compound & space group & system & method & ΔE_f [eV] \\
\hline
CsTaN2 & Fd-3m & neutral N vacancy, N-rich & ML-r2SCAN meta-GGA & 4.2 \\
ScGaTe2Se & C2/m & neutral Sc vacancy, Sc-rich & ML-r2SCAN+rVV10 & 6.1 \\
W3SiN6 & P21 & neutral N vacancy, N-rich & ML-r2SCAN meta-GGA & 2.4 \\
MgSr3O4 & Pmn21 & neutral Mg vacancy, Mg-rich & ML-r2SCAN meta-GGA & 8.1 \\
Y21HoEr2O36 & I212121 & neutral O vacancy, O-rich & ML-r2SCAN meta-GGA & 6.9 \\
LiAg3Ta4O12 & R3 & neutral O vacancy, O-rich & ML-r2SCAN meta-GGA & 4.9 \\
chalcopyrite silver aluminum ditelluride & - & neutral Ag vacancy, Ag-rich & ML-r2SCAN+rVV10 & 0.5 \\
BaSrCaH4F2 & I4mm & neutral F vacancy, F-rich & ML-r2SCAN meta-GGA & 6.1 \\
Ca2MgP2 & Cmc21 & neutral Ca vacancy, Ca-rich & ML-r2SCAN+rVV10 & 4.9 \\
BiAlO3 & Pcca & neutral Al vacancy, Al-rich & ML-r2SCAN meta-GGA & 11.4 \\
PdAg24Sn7 & Imm2 & neutral Sn vacancy, Sn-rich & ML-r2SCAN meta-GGA & 0.7 \\
GaBa2 & Fd-3m & neutral Ba vacancy, Ba-rich & ML-r2SCAN meta-GGA & 1.1 \\